Estimated by a model fitted to DFT

1. indium monophosphide, nitrogen–tantalum defect pair (N_P–Ta_In): ML-HSE06 pairing energy for N_P (q = 0) + Ta_In (q = 0) -> (N_P–Ta_In) (q = 0) (positive means attraction) 0.34 eV
2. zinc monoxide, hafnium–nitrogen defect pair (Hf_Zn–N_O): ML-estimated HSE06 pairing energy for neutral defects (positive means attraction) 2.59 eV